Neural-network predictions for known or invented materials (not simulated directly)

Formula & Space group & Theory & Plasma frequency [eV] \\
\hline
MnFe2B54W15 & P3m1, no. 156 & ML-r2SCAN & 2.54 \\
Zr2PPt4Au & Cm & ML-r2SCAN & 3.04 \\
Ca3Hf14Ta3Ti9N32 & P4/mmm & ML-r2SCAN & 4.19 \\
Pd2Rh7 & P-31m & ML-r2SCAN & 7.27 \\
Y6FeCo3Cu2 & P4mm & ML-r2SCAN & 3.15 \\
Mg4Ga3Co11Ir3 & C2, no. 5 & ML-r2SCAN & 3.20 \\
CuMg5Ni2O8 & P4/mmm & ML-r2SCAN+U & 1.37 \\
LiMgRuIrSi2 & P222_1, no. 17 & ML-r2SCAN & 3.00 \\